Ti2AlC on 4H-SiC(000-1); ML-r2SCAN with HSE06 band edges (remark: this method failed a lab check); n-type Schottky barrier 0.5 eV
Os(0001)/Y-terminated YB2(0001); ML-r2SCAN+rVV10 (remark: this method failed a lab check); W_sep 4.1 J/m^2
ZnTe0.5625S0.4375/AlP0.375As0.625, (001) orientation, at the in-plane lattice constant of GaAs; ML-HSE06 with spin–orbit coupling (remark: this method failed a lab check); valence band discontinuity ΔE_v (positive if higher in ZnS0.4375Te0.5625) 0.4 eV
(0001) rhombohedral NiRu2Mo surface in R-3m, no. 166; an ML model of the study of adsorption in HSE06+D4 (starting from r2SCAN's structures); ΔE_H* (HSE06+D4) -0.8 eV